Machine-learning estimates, not calculations

Formula; Theory; Remark; W_sep [J/m^2]
P63/mmc InGaO3(0001) on Pnma Mg2SiO4(100); ML-estimated r²SCAN+rVV10; -; 1.13
orthorhombic FeP2 (101) with a hexagonal WN (10-10) overlayer; ML-estimated r²SCAN+rVV10; this method failed a lab check: work of separation; 1.43
cubic MgAg (100) with a TaN (10-10) (P-6m2) overlayer; ML-estimated r²SCAN+rVV10; -; 2.16
orthorhombic MgSiN2 (010) with a cubic HfB12 (100) overlayer; ML-estimated r²SCAN+rVV10; this method failed a lab check: work of separation; 3.73
fcc Cu (111) with a fcc Rh (100) overlayer; ML-estimated r²SCAN+rVV10; -; 4.1
R-3m Ti5Al2C3(0001) on I4/mmm La2BiO2(103); ML-estimated r²SCAN+rVV10; -; 2.47
orthorhombic MoP2 (010) with a cubic ZrRu (100) overlayer; ML-estimated r²SCAN+rVV10; -; 4.13
R-3m Bi(01-15) on R3m InSe(0001); ML-estimated r²SCAN+rVV10; this method failed a lab check: work of separation; 0.22
half-Heusler TaRuSb (110) with a L10 NbIr (101) overlayer; ML-estimated r²SCAN+rVV10; this method failed a lab check: work of separation; 3.59
hexagonal Y5Ge3 (10-10) with a cubic FeRh (100) overlayer; ML-estimated r²SCAN+rVV10; -; 3.12
bcc Mo (110) with a cubic Cu3Au (111) overlayer; ML-estimated r²SCAN+rVV10; -; 3.82
orthorhombic LaOS (201) with a trigonal Ta2C (10-10) overlayer; ML-estimated r²SCAN+rVV10; this method failed a lab check: work of separation; 2.97
orthorhombic PbO (100) with a rhombohedral B13C2 (0001) overlayer; ML-estimated r²SCAN+rVV10; this method failed a lab check: work of separation; 0.9
tetragonal TiGa3 (112) with a tetragonal Pd4Se (001) overlayer; ML-estimated r²SCAN+rVV10; -; 3.7
monoclinic HfS3 (001) with an orthorhombic SrCO3 (001) overlayer; ML-estimated r²SCAN+rVV10; -; 0.29
cubic Na2S (110) with a hexagonal ZrNi3 (0001) overlayer; ML-estimated r²SCAN+rVV10; this method failed a lab check: work of separation; 1.31